Surrogate-model predictions

[estimated r2SCAN+rVV10] tetragonal TaRu(101) on top of cubic Ir(111): work of interfacial separation = 6.2 J/m2
[estimated r2SCAN+rVV10] monoclinic TaSe3(001) on top of orthorhombic SrY2O4(001) (remark: this method failed a lab check: work of separation): work of interfacial separation = 1.09 J/m2